A fitted model's guesses for known or invented materials (not calculations).

Within ML-r²SCAN, tetragonal Sr₂Pd₃AuSb₄ (P4̄m2, tetragonal) is found to have a R at λ = 550 nm of 39 %.

tetragonal Zr₂NbAl (P4/mmm, tetragonal) was studied in ML-r²SCAN, where its R at λ = 550 nm equals 53 %.

Within ML-r²SCAN, triclinic BaNiAg₂Rh₂ (P1, triclinic) is found to have a R at λ = 550 nm of 57 %.

Within ML-r²SCAN, Ir2Pd (Fm-3m) is found to have a R at λ = 550 nm of 79 %.

trigonal Hf₃₀Co₆Ag₂Ge₄₁ (P3m1, trigonal) was studied in ML-r²SCAN, where its R at λ = 550 nm equals 50 %.

tetragonal Zr₉TlSb₂ (P4/mmm, tetragonal) was studied in ML-r²SCAN, where its R at λ = 550 nm equals 54 %.

Sc5Zn6 (Immm) was studied in ML-r²SCAN, where its R at λ = 550 nm equals 48 %.

Ca2LaPt3 (Cmmm) was studied in ML-r²SCAN, where its R at λ = 550 nm equals 58 %.

monoclinic Ca₃Ni₄In₇ (C2/m, monoclinic) was studied in ML-r²SCAN, where its R at λ = 550 nm equals 61 %.

Within ML-r²SCAN, monoclinic Y₅Cu₄Ga (P2/m, monoclinic) is found to have a R at λ = 550 nm of 45 %.

Within ML-r²SCAN, tetragonal BaNi₂Zn₂ (P4/nmm, tetragonal) is found to have a R at λ = 550 nm of 58 %.

Within ML-r²SCAN, tetragonal NiGe₄IrRuAu₂ (P4/nmm, tetragonal) is found to have a R at λ = 550 nm of 55 %.

trigonal MgIr₂SiSn (P3m1, trigonal) was studied in ML-r²SCAN, where its R at λ = 550 nm equals 45 %.

Within ML-r²SCAN, tetragonal Y₂Ni₃RhZn₄ (P4̄m2, tetragonal) is found to have a R at λ = 550 nm of 61 %.

orthorhombic DyAl₃Si₁₉Ru₂N (Pmm2, orthorhombic) was studied in ML-r²SCAN, where its R at λ = 550 nm equals 47 %.

Within ML-r²SCAN, ZrOsZn (Pnma) is found to have a R at λ = 550 nm of 55 %.